crystal  functional  remark  result
SrZr0.75Sn0.25O3/BiScO3 on PbZrO3(001)  an ML model of a dielectric-dependent hybrid+SOC  this method failed a lab check  conduction band lineup (BiScO₃ measured from SrZr₀.₇₅Sn₀.₂₅O₃) -1.59 eV
β-Al1.25Ga0.75O3/β-Al0.5Ga1.5O3 on β-In0.25Ga1.75O3(010)  an ML model of a dielectric-dependent hybrid+SOC  this method failed a lab check  conduction band lineup (β-Al₀.₅Ga₁.₅O₃ measured from β-Al₁.₂₅Ga₀.₇₅O₃) -0.78 eV